# Machine-learning estimates for materials that may not exist (not calculations)

an ML model of a dielectric-dependent hybrid+SOC run on AgNbO3/KNbO3 on PbSnO3(001) (remark: this method failed a lab check) finished: valence band offset E_v(AgNbO3) − E_v(KNbO3) = 0.5 eV
ML-r²SCAN with HSE06's shift run on amorphous SiBOxNy (Si:B = 89:11, O:N = 65:35) (remark: a learned potential made the glass; this method failed a lab check) finished: estimated optical gap E_opt from Tauc extrapolation = 5.4 eV
ML-r²SCAN+rVV10 with HSE06 band edges run on F-43m CdS(100) on R-3m SnSb2Te4(0001), fit 2 finished: valence band offset E_v(CdS) − E_v(SnSb2Te4) = -0.8 eV
ML-r²SCAN+rVV10 run on CrB-structured yttrium monosilicide (010)/lead (111) interface (remark: this method failed a lab check) finished: work of separation W_sep = 1.3 J/m2